Learned estimates of DFT results for known or invented materials

HgYTlS3 (No. 63) by ML-r2SCAN + spin-orbit coupling -> valence-band spin-splitting coefficient α 0.000 eV Å
HfBa2F8 (C2/m) by ML-r2SCAN + spin-orbit coupling -> valence-band spin-splitting coefficient α 0.000 eV Å
LiGeNbO5 (No. 14) by ML-r2SCAN + spin-orbit coupling -> valence-band spin-splitting coefficient α 0.000 eV Å
BaLa4Sc2Zn2Te14Pb3 (No. 87) by ML-r2SCAN + spin-orbit coupling -> valence-band spin-splitting coefficient α 0.000 eV Å
Ge7H6CuIN4 (P-1) by ML-r2SCAN + spin-orbit coupling -> valence-band spin-splitting coefficient α 0.000 eV Å
Ba2NiPtO6 (P21/m) by ML-r2SCAN + spin-orbit coupling -> valence-band spin-splitting coefficient α 0.000 eV Å
Pt7H5Br2O2Te (No. 11) by ML-r2SCAN + spin-orbit coupling -> valence-band spin-splitting coefficient α 0.000 eV Å
Ba2WO2N2 (C2/m) by ML-r2SCAN + spin-orbit coupling -> valence-band spin-splitting coefficient α 0.000 eV Å
SnAlHf2SbO10 (No. 102) by ML-r2SCAN + spin-orbit coupling -> valence-band spin-splitting coefficient α 0.079 eV Å
Ac2S3 (No. 15) by ML-r2SCAN + spin-orbit coupling -> valence-band spin-splitting coefficient α 0.000 eV Å
Cs8LiIn4Bi3Sb2 (P1) by ML-r2SCAN + spin-orbit coupling -> valence-band spin-splitting coefficient α 0.309 eV Å
CdGdO2 (No. 12) by ML-r2SCAN + spin-orbit coupling -> valence-band spin-splitting coefficient α 0.000 eV Å